Please note that all values here are machine-learned estimates of the indicated method's results, not actual calculations or measurements. Some random noise has been added.

Entry for the Zn_i-Ca_Ge complex in zinc-blende Si0.5Ge0.5 (ordered alloy): surrogate HSE binding energy for neutral defects (positive if bound) = 3.0 eV.
According to surrogate HSE, the pair stabilization energy (energy saved by combining two neutral defects into a neutral complex) for a complex of one scandium atom adsorbed on the sheet and the Sb_S substitutional defect at nearest-neighbour separation in monolayer molybdenum disulfide equals 1.9 eV.
System: the complex formed by a Ga atom occupying a Cu lattice site and a P atom occupying an O lattice site in cuprite cuprous oxide; functional: surrogate HSE; E$_{bind}$ (neutral defects, isolated defects minus complex): 1.5 eV.
If surrogate r²SCAN+rVV10 is used for tungsten(110) in contact with SrO-terminated strontium titanate (001) (cubic perovskite type) across an interface containing magnesium at a coverage of 0.33 ML (remark: this method failed a lab check: a work of adhesion's change between two substrates), the resulting relaxed work of separation (cost per unit area of detaching the film, with the impurity on the more favourable face) is 1.6 J/m^2.
Our surrogate r²SCAN estimate of the interfacial segregation energy (energy at the preferred interface site, taking the semiconductor interior as zero) for zinc at a site normally held by Ge at the interface between molybdenum (bcc) and germanium(111) (remark: an idealized interface) is -0.97 eV.
If surrogate HSE is used for a complex of a zinc-site vacancy and tellurium-site bromine in cubic ZnTe, the resulting pairing energy (positive means attraction) for neutral defects is 2.1 eV.
This section concerns substitutional bromine on the S site adjacent to cobalt occupying one Mo site in monolayer molybdenum disulfide, whose neutral binding energy (referenced to the two isolated neutral defects, positive if pairing is favoured) in surrogate HSE is 2.55 eV.
For a vacancy with one As and three Zn on neighbouring lattice sites in diamond-cubic Ge (Fd-3m) (remark: all defects neutral), the total vacancy-dopant binding energy at the surrogate HSE level of theory is about 4.24 eV.
Evaluating the separation energy per unit area (after relaxation, impurity kept on the side that minimizes the energy) for gold(001) on C-terminated tungsten carbide (0001) (tungsten carbide type) with carbon at 11.4 atoms per nm² trapped beneath the film (remark: this method has passed no lab check, and failed one on pairs that react) with surrogate r²SCAN+rVV10 gives 0.6 J/m^2.
If you need the relaxed separation work for an overlayer of palladium(001) on ruthenium dioxide (100) (rutile type) with 8.4e14 atoms/cm² of sulfur at the buried interface (remark: not checked against measurements), surrogate r²SCAN gives 0.4 J/m^2.
Property: binding energy of the complex (> 0 is attractive) for neutral defects; system: Ru on Ga's site next to interstitial Sc in zinc-blende GaAs (F-43m); surrogate HSE value: 1.37 eV.
The surrogate HSE value of the binding energy E$_{b}$ (neutral defects, > 0 is attractive) for a vanadium interstitial defect paired with a sulfur interstitial defect in tetragonal hafnium silicate (HfSiO$_{4}$) (I4$_{1}$/amd, tetragonal) is 4.4 eV.
With surrogate HSE, the binding energy (positive if they attract) (between neutral defects) for an interstitial Fe atom neighboring Pd replacing Ge in zinc-blende Si0.5Ge0.5 (F-43m, no. 216, atomically ordered alloy) is 1.5 eV.
Note that the surrogate HSE pair binding energy (neutral pair from neutral constituents, positive if bound) for the Bi_O-Si_Ga complex in IGZO (P2/m, #10, ordered mixed crystal) is 0.8 eV.
Surrogate r²SCAN | a single selenium atom replacing Si at an interface site in the Mo3Ga (relaxed from COD 4003990)/silicon(110) stack (remark: an idealized interface) | minimum segregation energy (interface minus semiconductor interior, at the most favourable site) | -2.70 eV
The predicted relaxed adhesion energy (work per area to split the interface, minimized over which surface keeps the impurity) for TiSi-terminated pentatitanium trisilicide (0001) (Mn5Si3 type) coated with copper(111), with boron at 10.5 atoms per nm² at the boundary (remark: not checked against measurements), using surrogate r²SCAN, is 3.1 J/m^2.
Note on ruthenium(0001) bonded to BaO-terminated barium zirconate (001) (cubic perovskite type) with a sheet density of 9.5e14 boron atoms per cm² in between (remark: this method failed a lab check: a work of adhesion's change between two substrates): interfacial work of separation (both surfaces relaxed, impurity retained by the one that binds it more strongly) with surrogate r²SCAN+rVV10 is about 2.6 J/m^2.
